Formula & Method & Remark & Static dielectric constant \\
\hline
La$_{2}$O$_{3}$-MgO-TiO$_{2}$-Y$_{2}$O$_{3}$ glass (molar ratio 43.3:31.3:19.4:6) & ML-r2SCAN meta-GGA & a learned potential made the glass & 22.9 \\
amorphous In67Si24Sn9 oxide & ML-r2SCAN meta-GGA & a learned potential made the glass & 12.9 \\